Estimates for ideal, clean interfaces

ML-estimated r2SCAN+rVV10 run on α-Tl(0001)/tetragonal Cu2CdSiTe4(001) junction (remark: this method failed a lab check: work of separation) finished: work of interfacial separation = 0.57 J/m^2
ML-estimated r2SCAN+rVV10 run on cubic MgAg(110)/monoclinic Pb2O3(100) junction (remark: this method failed a lab check: work of separation) finished: work of interfacial separation = 2.07 J/m^2
ML-estimated r2SCAN+rVV10 run on hexagonal NiSb(0001)/monoclinic Ni3Sn4(20-1) junction finished: work of interfacial separation = 2.91 J/m^2
ML-estimated r2SCAN+rVV10 run on hexagonal Ta2GaC(0001)/face-centered cubic Au(110) junction finished: work of interfacial separation = 4.03 J/m^2
ML-estimated r2SCAN+rVV10 run on Imm2 Cu2GeTe3(101) on Fm-3m Pd(111) finished: work of interfacial separation = 2.26 J/m^2
ML-estimated r2SCAN+rVV10 run on hexagonal Mo2GaC(10-10)/hexagonal Ru2B3(10-10) junction finished: work of interfacial separation = 3.02 J/m^2
ML-estimated r2SCAN+rVV10 run on Fm-3m KBr(100) on Cmce P(010) finished: work of interfacial separation = 0.25 J/m^2
ML-estimated r2SCAN+rVV10 run on monoclinic Co2Al9(101)/cubic Mo3Si(111) junction finished: work of interfacial separation = 4.32 J/m^2
ML-estimated r2SCAN+rVV10 run on face-centered cubic Pt(100)/body-centered cubic Nb(111) junction finished: work of interfacial separation = 6.29 J/m^2
ML-estimated r2SCAN+rVV10 run on body-centered cubic Ra(110)/cubic LiBr(100) junction (remark: this method failed a lab check: work of separation) finished: work of interfacial separation = 0.34 J/m^2
ML-estimated r2SCAN+rVV10 run on Pm-3m LiTl(110) on P6/mmm LaZn5(10-10) finished: work of interfacial separation = 1.47 J/m^2
ML-estimated r2SCAN+rVV10 run on cubic SrTiO3(110)/trigonal Rb2PtC2(10-10) junction finished: work of interfacial separation = 0.47 J/m^2
ML-estimated r2SCAN+rVV10 run on K(110) on Al2SiO5(001) (andalusite structure) (remark: this method failed a lab check: a work of adhesion's change between two substrates) finished: work of separation (WoS) = 0.74 J/m^2
ML-estimated r2SCAN+rVV10 run on monoclinic TaON(100)/orthorhombic inverse perovskite Sr3SiO(010) junction finished: work of interfacial separation = 1.98 J/m^2
ML-estimated r2SCAN+rVV10 run on face-centered cubic Au(100)/orthorhombic K2SO4(001) junction (remark: this method failed a lab check: work of separation) finished: work of interfacial separation = 0.33 J/m^2
ML-estimated r2SCAN+rVV10 run on ζ-Fe2N-type W2C(010)/rhombohedral Ga2O3(10-11) junction (remark: this method failed a lab check: work of separation) finished: work of interfacial separation = 3.19 J/m^2